To the reader: each result here is what a machine-learned model estimates the named functional would give, not a calculation or measurement. Some random noise has been added.

Within the ML-predicted HSE06 approximation, the binding energy (positive = bound) for neutral defects for vanadium at an interstitial site neighboring a P dopant on a Ga site in zinc blende GaSb takes the value about 1.4 eV.
Using ML-predicted HSE06, we find that the binding energy (positive if they attract) (between neutral defects) for a complex of a ruthenium-for-zinc substitution and a tin-for-zinc substitution in ZnSe (zinc selenide) is about 0.91 eV.
Based on ML-predicted HSE06, the pairing energy for neutral defects (energy released on pairing) for a Mn–Ba defect pair (Mn_{i}–Ba_{Hf}) in ordered Hf0.5Zr0.5O2 (Pc, an ordered alloy) is estimated at 5.3 eV.
Using ML-predicted r²SCAN, we find that the segregation energy (energy change on moving the dopant from inside the semiconductor to its most stable interface site) for S on a host lattice site placed at the Y-on-Si(111) interface (remark: an idealized interface) is -5.3 eV.
Density functional theory with ML-predicted HSE06 puts the incremental interstitial binding energy for Co at an interstitial site bound to a complex of one vacancy and one Be on adjoining lattice sites in diamond-cubic Ge (Fd-3m) (remark: all defects neutral) at 3.12 eV.
If you need the binding energy (positive if they attract) (between neutral defects) for Zn_i–W_i in alpha-GaN, ML-predicted HSE06 gives 1.2 eV.
For an overlayer of Rh(111) on HfO2(001) (tetragonal zirconia type) with 1/2 ML of B at the buried interface (remark: not checked against measurements), we find the ML-predicted r²SCAN impurity-modified work of separation to be about 1.8 J/m2.
For the best-site segregation energy (interface minus semiconductor interior) for an extra Ta atom between lattice sites at the interface of WSi2 (MoSi2 type) on SiGe(001) (remark: an idealized interface), the ML-predicted r²SCAN value is about -2.8 eV.
ML-predicted r2SCAN+rVV10 predicts the relaxed work of separation for a layer of Sn(100) on a substrate of Ti-terminated 312 MAX-structured Ti3SiC2(0001) with 3.1 O atoms per square nanometre sandwiched between them (remark: this method has passed no lab check, and failed one on pairs that react) to be 2.2 J/m2.
The short answer is that the ML-predicted r2SCAN+rVV10 relaxed work of separation (impurity left on the energetically preferred surface) for a film of Al(001) on rock salt-structured MgO(001) with S at 0.80 monolayer coverage at the interface (remark: this method failed a lab check: a work of adhesion's change between two substrates) is about 0.3 J/m2.
With exchange and correlation described by ML-predicted r²SCAN, the segregation energy (negative when the best interface site is more stable than a site inside the semiconductor) for P at a site normally held by Ge at the interface that Ge(001) forms with Sc5Si3 (remark: an idealized interface) is -2.34 eV.
The entry for N on a host lattice site at the Si(001) face beneath a layer of Cd (remark: an idealized interface) records the ML-predicted r²SCAN segregation energy per dopant atom as about -2.2 eV.
The ML-predicted HSE06 functional places the complex binding energy for neutral defects (isolated defects minus complex) for a complex of the C vacancy and Si-site Nb in 4H-silicon carbide at about 2.4 eV.
Estimated association energy (energy released on pairing, with all species neutral) for Ru at a site normally held by W and an adsorbed Mn atom on neighbouring sites in 1L WS2 (ML-predicted HSE06): 3.1 eV.
In the case of a vacancy with two C on neighbouring lattice sites in diamond cubic Si (Fd-3m) after capturing the Ta interstitial (remark: all defects neutral), the interstitial-to-cluster binding energy from ML-predicted HSE06 is 4.6 eV.
